{"formula": "tetragonal Ni11Ir", "sg": "P4/nmm, #129", "xc": "ML-r2SCAN meta-GGA", "heat of formation [eV/atom]": 0.0}
{"formula": "triclinic Sb2O3(TeO3)2", "sg": "P-1, #2", "xc": "ML-r2SCAN meta-GGA", "rigidity modulus [GPa]": 34}
{"formula": "trigonal MnAgGePd4Au9", "sg": "P3m1, #156", "xc": "ML-r2SCAN meta-GGA", "bulk elastic modulus [GPa]": 146}
{"formula": "Cu3TaO4", "sg": "I-42m", "case": "(110) surface", "xc": "ML-r2SCAN meta-GGA", "ionization energy [eV]": 5.0}
{"formula": "tetragonal Ho3PON4", "sg": "I4/mcm, #140", "xc": "ML-B3LYP", "remark": "without LO-TO splitting", "highest Γ-point phonon frequency [cm-1]": 995}
{"formula": "film of rhombohedral RbTmS2(10-14) on orthorhombic barium bromide (001), coincidence cell 2", "xc": "ML-r2SCAN+rVV10", "remark": "this method failed a lab check", "ideal work of separation [J/m²]": 0.5}
{"formula": "La2Sb8Te3PbAu3", "sg": "Pc", "xc": "ML-r2SCAN+rVV10", "bulk elastic modulus [GPa]": 60}
{"formula": "monoclinic BSeBr", "sg": "P2_1/m, #11", "xc": "ML-r2SCAN+rVV10", "mh [m₀]": 0.9}
{"formula": "Ca2GeO4", "sg": "I41/acd", "case": "Mg on Ca's site", "xc": "ML-HSE06 hybrid DFT", "remark": "further charges may be stable", "(0/-) thermodynamic transition level above the valence band edge [eV]": 5.0}
{"formula": "film of cubic palladium(100) on tetragonal hafnium silicate (101)", "xc": "ML-r2SCAN+rVV10", "remark": "this method failed a lab check", "ideal work of separation [J/m²]": 1.5}
{"formula": "monoclinic Sn2GeO4", "sg": "Cm, #8", "xc": "ML-r2SCAN+rVV10", "effective mass of electrons [m₀]": 0.6}
{"formula": "a-La0.6B0.4O1.5 on top of gallium arsenide", "xc": "ML-r2SCAN with hybrid band edges", "remark": "a learned potential made the glass; this method failed a lab check", "electron barrier height [eV]": 2.5}